crystal, space group, theory, F_vib including zero-point energy at 50 K [meV atom⁻¹]
La6Dy4C5F10, Cm, ML-r2SCAN, 45
K3CdCl5, I4/mcm, ML-r2SCAN+rVV10, 21
Y4SiPS2, P2/m, ML-r2SCAN+rVV10, 37
Ba3Fe2O6, I4/mmm, ML-r2SCAN, 49
NH4Ni(HCO2)F2, C2/c, ML-r2SCAN+U+rVV10, 185
Mg3FeSi2O8, Pmc21, ML-r2SCAN+U, 85
Cs3Si16NiH5, C2, ML-r2SCAN, 80
ZnNiV2O7, P-1, ML-r2SCAN+U, 73
Zr9Cu4Sn2Se8, P1, ML-r2SCAN+rVV10, 30
RbLuS2, R-3m, ML-r2SCAN+rVV10, 29
Sr10As4Se3S, C2/m, ML-r2SCAN+rVV10, 21
PbPdPt2O6, Cmmm, ML-r2SCAN+U, 67
ordered Si0.75Ge0.25S, Pm, ML-r2SCAN+rVV10, 46
Yb3Eu3WO12, R-3, ML-r2SCAN, 57
Li2BaCoV2O8, P-3, ML-r2SCAN+U, 71
Ti20Ni3Sb8Rh, P4/nmm, ML-r2SCAN, 34
Hf6VN2, P42/mnm, ML-r2SCAN, 40
Sr4Ca6(O2)(PO4)6, P-3, ML-r2SCAN, 81
LiTmGe, P-62m, ML-r2SCAN, 37
In4Co4AuN, Cmmm, ML-r2SCAN, 32
Sc6Al4Sn10O35, I-4m2, ML-r2SCAN, 73
MnNi4P2, P42/mnm, ML-r2SCAN, 42
Ba12ZrTi7S28, I4/mmm, ML-r2SCAN, 33
MgSnF6 (magnesium hexafluorostannate), I4/mmm, ML-r2SCAN, 55